A fitted model's guesses for possibly hypothetical materials (not simulated directly).

ZrSnPNO in P6_3mc, at 300 K / ML-r2SCAN meta-GGA / isotopically pure lattice thermal conductivity 17 W m-1 K-1
K2SeO3 in P-3m1 / ML-PBE0 / formation energy -1.5 eV/atom
CH4TeN2O4 in P2/c / ML-HSE06 hybrid DFT / predicted band gap 4.5 eV
fcc copper (100)/zinc indate (100) [Fd-3m] / ML-r2SCAN+rVV10 with HSE06 band edges (remark: this method failed a lab check) / Schottky barrier to the conduction band 0.0 eV
Gd2O3(SO3) in C2/m / ML-r2SCAN+rVV10 / predicted band gap 4.9 eV
KPtSn2 in Cmcm / ML-r2SCAN meta-GGA / plasma energy 4.0 eV
double perovskite NiMnY2O6 / ML-r2SCAN+U (remark: without LO-TO splitting) / top zone-centre optical mode 644 1/cm
Pd2ScO4 in I4_1/a, point defect V_O^{×}, O-rich / ML-r2SCAN meta-GGA / formation energy E_f 2.2 eV